Estimates from a network trained on simulations for real and hypothetical materials (not calculations):

With ML-r²SCAN+rVV10, we obtain for Eu2NI in F-43m a shear modulus of 26.4 GPa.

With ML-r²SCAN+rVV10 with HSE06 band edges, we obtain for Fm-3m CaS(100) on R-3m KTbS2(0001) (remark: 4f levels left out) a valence offset (film less substrate) of -2.72 eV.

With ML-DFT-r2SCAN, we obtain for intermetallic Cs3Ag2(10-10) in R-3, No. 148 a surface energy of 0.11 J/m².

Calculations on melt-quenched amorphous gallium-antimony-tellurium-selenium (5 at.% Ga, 11 at.% Sb, 72 at.% Te and 12 at.% Se) with ML-r²SCAN+D3 (remark: a learned potential made the glass) yield a formation energy of 0.00 eV/atom.

Calculations on the (001) face of vanadium bismuth oxide V5Bi3O in I4/mcm, No. 140 with ML-DFT-r2SCAN yield a work function of 4.05 eV.

With ML-DFT-r2SCAN, we obtain for intermetallic Sc7Mo in Im-3m, No. 229 a phonon-limited resistivity at 300 K of 124 μΩ cm.

With ML-DFT-r2SCAN, we obtain for the lanthanum iron titanium oxide LaFeTiO5 in C2/c, No. 15 an estimated band gap of 1.95 eV.

Calculations on Eu3ThSi6 in P-62m with ML-DFT-r2SCAN yield a formation energy of -0.64 eV per atom.

Calculations on TaB2 on ZnSe(110) with ML-r²SCAN with HSE06 band edges (remark: this method failed a lab check) yield an electron barrier of 0.73 eV.

With ML-r²SCAN+rVV10, we obtain for Ag(111)/CoSi(110) (remark: this method failed a lab check) a work of separation of 2.14 J/m².

Calculations on the strontium manganese indium selenide Sr2MnInSe5 in Cmc21, No. 36 with ML-r²SCAN+rVV10 yield a formation energy of -1.42 eV per atom.

With ML-rev-vdW-DF2, we obtain for SiS in Pca21 an estimated band gap of 0.35 eV.